Estimates, from a fitted model

# ML-estimated energy of formation [eV/atom]
GaH<sub>3</sub> 0.17
NbAg<sub>2</sub> 0.13
Nb3Ni2As -0.47
Cd<sub>2</sub>AgICl<sub>4</sub> -1.0
SrSO<sub>3</sub> -2.4
Al2Fe -0.30
ErAg₃SeF₄ -2.1
Sr<sub>3</sub>N<sub>2</sub> -0.70
SmGe₂Au₂ -0.55
Lu<sub>2</sub>Mg<sub>2</sub>Te<sub>3</sub>Se<sub>2</sub> -1.5
RbLu2MgCl9 -2.4
Mo<sub>0.7</sub>Fe<sub>0.3</sub>N<sub>0.98</sub> -0.46
Mn2Mo (P63/mmc) -0.05
BeMoO4 (I-4) -2.3
SrO<sub>2</sub>(SN)<sub>2</sub> -1.0
Na<sub>2</sub>H<sub>2</sub>SeO<sub>5</sub> (#4) -1.4